Machine-learning estimates, not calculations

When a hexagonal PtSb(10-10)/rhombohedral Ca2PI(0001) junction is calculated with estimated r2SCAN+rVV10 (remark: this method failed a lab check: work of separation), the work of separation W_sep is 0.2 J m⁻².
We ran estimated r2SCAN+rVV10 on Fm-3m Cu(100) on I4/mcm V5Si3(110) and found that its work of separation W_sep is 3.62 J m⁻².
When CaCO3(10−14) with a Ca(001) overlayer is calculated with estimated r2SCAN+rVV10 (remark: this method failed a lab check: a work of adhesion's change between two substrates), the work of separation W_sep is 0.85 J m⁻².
We ran estimated r2SCAN+rVV10 on Pb(001) on KTaO3(110) (cubic perovskite structure) (remark: this method failed a lab check: a work of adhesion's change between two substrates) and found that its work of separation W_sep is 0.43 J m⁻².
We ran estimated r2SCAN+rVV10 on Im-3m W(110) on Pm-3m RbCaF3(100) (remark: this method failed a lab check: work of separation) and found that its work of separation W_sep is 0.59 J m⁻².
We ran estimated r2SCAN+rVV10 on a trigonal MgBe2N2(0001)/orthorhombic BiTaO4(100) junction and found that its work of separation W_sep is 1.26 J m⁻².
When TaSi2(11−21) with a Cu(111) overlayer is calculated with estimated r2SCAN+rVV10 (remark: this method has passed no lab check, and failed one on pairs that react), the work of separation W_sep is 3.44 J m⁻².
We ran estimated r2SCAN+rVV10 on a cubic Th(111)/monoclinic Ta6S(100) junction and found that its work of separation W_sep is 2.94 J m⁻².
We ran estimated r2SCAN+rVV10 on Pm-3m LaCd(110) on Pm-3m TmIn3(110) and found that its work of separation W_sep is 1.88 J m⁻².
We ran estimated r2SCAN+rVV10 on a hexagonal MoN(10-10)/monoclinic CoGe(001) junction and found that its work of separation W_sep is 2.98 J m⁻².
When P2/c MgWO4(010) on Fm-3m LiI(100) is calculated with estimated r2SCAN+rVV10, the work of separation W_sep is 0.28 J m⁻².
We ran estimated r2SCAN+rVV10 on CoAl(110) on LiCl(001) (rock salt structure) (remark: this method failed a lab check: a work of adhesion's change between two substrates) and found that its work of separation W_sep is 0.29 J m⁻².
We ran estimated r2SCAN+rVV10 on Imma Ca3GeO(121) on F-43m BAs(110) and found that its work of separation W_sep is 0.99 J m⁻².
We ran estimated r2SCAN+rVV10 on a monoclinic AlGa3N4(010) [wurtzite (11-20)]/orthorhombic BiGaO3(010) junction and found that its work of separation W_sep is 1.13 J m⁻².
We ran estimated r2SCAN+rVV10 on I4/mcm CuAl2(101) on C2/m NbSb2(20-1) and found that its work of separation W_sep is 1.63 J m⁻².
We ran estimated r2SCAN+rVV10 on C2/m Ni3Sn4(001) on Pm-3m ErMg(110) and found that its work of separation W_sep is 2.54 J m⁻².
We ran estimated r2SCAN+rVV10 on Co-terminated CoSi(111) with a Pd(111) overlayer (remark: this method has passed no lab check, and failed one on pairs that react) and found that its work of separation W_sep is 3.9 J m⁻².
When a cubic Cu(111)/hexagonal Ti5Si3(0001) junction is calculated with estimated r2SCAN+rVV10, the work of separation W_sep is 3.15 J m⁻².
When P6/mmm ThNi2(10-11) on P63/mmc Ti2AlN(0001) is calculated with estimated r2SCAN+rVV10, the work of separation W_sep is 3.91 J m⁻².
We ran estimated r2SCAN+rVV10 on a tetragonal ZnCN2(110)/tetragonal BaTiO3(110) junction and found that its work of separation W_sep is 0.85 J m⁻².
We ran estimated r2SCAN+rVV10 on Pm-3m LaSn3(110) on Cmcm TaB(010) and found that its work of separation W_sep is 3.25 J m⁻².
When a monoclinic Nb2Se(001)/cubic K2PtCl6(100) junction is calculated with estimated r2SCAN+rVV10 (remark: this method failed a lab check: work of separation), the work of separation W_sep is 0.5 J m⁻².
When P63mc MgTe(10-10) on R-3c GaBO3(10-14) is calculated with estimated r2SCAN+rVV10, the work of separation W_sep is 0.89 J m⁻².
When a rhombohedral LaCuO2(01-12)/rhombohedral KPrO2(0001) junction is calculated with estimated r2SCAN+rVV10, the work of separation W_sep is 0.66 J m⁻².
When a cubic HfMo2(110)/hexagonal Cr2AlC(0001) junction is calculated with estimated r2SCAN+rVV10, the work of separation W_sep is 4.95 J m⁻².
We ran estimated r2SCAN+rVV10 on a cubic NiAl(110)/orthorhombic BaPd(010) junction and found that its work of separation W_sep is 1.3 J m⁻².
When a cubic Cu(111)/orthorhombic SiB3(100) junction is calculated with estimated r2SCAN+rVV10 (remark: this method failed a lab check: work of separation), the work of separation W_sep is 2.96 J m⁻².
We ran estimated r2SCAN+rVV10 on Pm-3m HfRu(110) on Cmc21 Bi2SiO5(100) (remark: this method failed a lab check: work of separation) and found that its work of separation W_sep is 3.42 J m⁻².
We ran estimated r2SCAN+rVV10 on Fm-3m CaF2(111) on R-3m Sb2Te3(0001) and found that its work of separation W_sep is 0.23 J m⁻².
We ran estimated r2SCAN+rVV10 on P42/mnm MoO2(101) on Pm-3m TbMg(110) and found that its work of separation W_sep is 3.62 J m⁻².
When Pmmn Cu3Sn(021) on Fm-3m ThGe(100) is calculated with estimated r2SCAN+rVV10, the work of separation W_sep is 2.11 J m⁻².
When TiAl-terminated Ti3AlN(111) with a Mg(0001) overlayer is calculated with estimated r2SCAN+rVV10 (remark: this method has passed no lab check, and failed one on pairs that react), the work of separation W_sep is 2.19 J m⁻².